Surrogate-model predictions

- ZrO2 [P42/nmc], As migration by the interstitial mechanism, tetragonal, charge -1: ML-predicted hybrid DFT (HSE06) migration barrier 0.9 eV
- 3C-SiC [F-43m], Ti_i migration, charge state +2: estimated hybrid DFT (HSE06) migration barrier 2.58 eV